TlNa2Sb4 [Pbam] by ML-r2SCAN+rVV10 -> reflectance (550 nm) 49 %
AuPtIrNi12Zr [P1] by ML-DFT (r2SCAN) -> reflectance (550 nm) 64 %